Machine-learning estimates, not calculations

According to ML-estimated r2SCAN+rVV10, tetragonal Zr2Ni(101) on top of orthorhombic titanium digermanide (010) has an ideal work of separation (W_sep) of 3.1 J m-2.

At the ML-estimated r2SCAN+rVV10 level, body-centered cubic lithium(111) on top of CsCl-type YAg(100) shows an ideal work of separation (W_sep) of 1.7 J m-2.

According to ML-estimated r2SCAN+rVV10, tetragonal rubidium azide (112) on top of tetragonal barium titanate (100) has an ideal work of separation (W_sep) of 0.7 J m-2.

At the ML-estimated r2SCAN+rVV10 level, rhombohedral diyttrium carbide (0001) on top of titanium dioxide (100) (P4_2/mnm) (remark: this method failed a lab check: work of separation) shows an ideal work of separation (W_sep) of 2.5 J m-2.